tetragonal CsAuGeS4 [P4_2/mnm] by ML-DFT-r2SCAN -> total (electronic + ionic) dielectric constant 6.02
CsPdRuO4 [P21], Pd vacancy, in the growth that favours it most by ML-r²SCAN with HSE06 band edges (remark: further charges may be stable) -> midgap formation energy 1.85 eV
monoclinic strontium calcium oxide (SrCa3O4) [C2/m], (11-2) surface plane, from the bulk band edges by ML-DFT-r2SCAN -> ionization potential (IP) 4.21 eV
monoclinic SrCdSe2O6 [C2/c], point defect Cd_Sr, at the chemical potential limit most favorable to the defect by ML-r²SCAN with HSE06 band edges (remark: further charges may be stable) -> midgap formation energy 0.48 eV
orthorhombic NbWPSe2 [Pnma] by ML-DFT-r2SCAN -> ΔEf -0.76 eV per atom
rhombohedral Ga2NiAg2IrPt [R-3m] by ML-r²SCAN+rVV10 -> ΔEf -0.27 eV per atom
lead (110)/bismuth oxychloride monolayer junction by ML-r²SCAN+rVV10 with HSE06 band edges (remark: this method failed a lab check) -> barrier height ΦBn -0.34 eV
glassy Ta0.52La0.26Ti0.22O2.13 by ML-DFT-r2SCAN (remark: a learned potential made the glass) -> ε(0) 21.9
stack with a mixed oxide of lithium (75%) and molybdenum (25%) between amorphous SiO2 and amorphous HfO2 by ML-DFT-r2SCAN (remark: a learned potential made the glass; this method failed a lab check; the HfO2 is largely crystalline) -> threshold voltage shift ΔVth -0.866 V
orthorhombic intermetallic CaMg14Sn [Amm2] by ML-DFT-r2SCAN -> rigidity modulus 18.3 GPa
tetragonal Sr2ZnN2 (110) with a trigonal titanium diselenide (0001) overlayer by ML-r²SCAN+rVV10 with HSE06 band edges (remark: this method failed a lab check) -> barrier height ΦBn 1.04 eV
orthorhombic strontium lanthanum silver selenide (SrLaAgSe3) [Pnma], point defect Ag_i by ML-DFT-HSE06 (remark: further charges may be stable) -> E(0/-1) - E_VBM 2.14 eV
Se-doped Co at 650 K by ML-DFT-r2SCAN -> ΔG_seg at grain boundaries -0.78 eV
tetragonal CaY6UBiTe9 [P4/m] by ML-r²SCAN+rVV10 -> ħω_p 2.28 eV
Hf5Si3/cadmium selenide (000-1) interface by ML-DFT-r2SCAN -> energy per unit interface area -0.20 J/m²
monoclinic Rb2HPO4 [P2_1], temperature: 300 by ML-DFT-r2SCAN -> average LTC at 300 K excluding isotope scattering, from r2SCAN Boltzmann transport calculations 0.71 W m⁻¹ K⁻¹
cubic erbium thallium carbide (Er3TlC) [Pm-3m] by ML-DFT-r2SCAN -> rigidity modulus 78 GPa
(11-22) hexagonal Ti5Si3B surface [P6_3/mcm] by ML-DFT-PBEsol -> electron work function 4.02 eV
Bi1 O7 Y3 [P1̄], Mn substitutional on Y by ML-r²SCAN with HSE06 band edges (remark: further charges may be stable) -> E(0/-1) - E_VBM 2.31 eV
glassy Si0.86Sc0.1Zr0.04O1.95 by ML-r²SCAN with HSE06's shift (remark: a learned potential made the glass; this method failed a lab check) -> estimated optical band gap (Tauc) 6.26 eV
monoclinic Am5As2O10Cl [C2/m] by ML-DFT-r2SCAN -> ε_inf 5.16
trivanadium silicide/zinc telluride (001) interface by ML-DFT-r2SCAN -> energy per unit interface area 1.27 J/m²
trigonal sodium lithium cerium bromide (NaLiCeBr6) [P-31c], (11-22) surface plane, from the bulk band edges by ML-DFT-HSE06 -> ionization potential (IP) 8.05 eV
orthorhombic zirconium chromium boride (ZrCrB4) [Pbam] by ML-DFT-r2SCAN -> ħω_p 2.28 eV
monoclinic SrVO(PO4) [C2/c] by ML-r²SCAN+U and HSE06 -> ε_inf 3.66
cubic barium zirconium oxide (Ba6ZrO8) [Fm-3m] by ML-DFT-r2SCAN (remark: without LO-TO splitting) -> highest optical phonon frequency at Γ 543 cm-1
Au4C3 [R-3m], interstitial C by ML-r²SCAN with HSE06 band edges (remark: further charges may be stable) -> E(0/-1) - E_VBM 1.09 eV
junction between SiGe (Ge fraction 0.4375) and SiSn (Sn fraction 0.0625), coherently strained to (001)-oriented Si0.25Ge0.75 by ML-HSE06+SOC (remark: this method failed a lab check) -> valence band lineup (Si0.5625Ge0.4375 measured from Si0.9375Sn0.0625) 0.14 eV
KGdSe2 [R-3m] by ML-DFT-HSE06 -> estimated VBM–CBM gap 2.78 eV
triclinic BaSr2S2O14 [P1] by ML-DFT-r2SCAN -> mh* 23.5 m₀
Fddd TiGe2(111) on Fm-3m AgCl(100), fit 4 by ML-r²SCAN+rVV10 (remark: this method failed a lab check) -> work of separation 0.75 J/m²
glassy Ge0.41Si0.22Se0.37 by ML-r²SCAN with HSE06's shift (remark: a learned potential made the glass; this method failed a lab check) -> estimated optical band gap (Tauc) 0.93 eV